Machine-learning estimates, not calculations

Q: What does ML-HSE06 give for Nb at a site normally held by Hf immediately neighbouring the B_Hf substitutional defect in monoclinic HfO2 (remark: shallow levels aren't counted)?
A: The ε(-1/-2) above the valence band maximum is 4.65 eV.

Task: estimate the ML-HSE06 result for vanadium (V, which isn't a vacancy) on Si's site next to vanadium (V, which isn't a vacancy) on Si's site in 4H-SiC [P63mc] (remark: shallow levels aren't counted).
Answer: (0/−1) thermodynamic transition level above the valence band edge 2.03 eV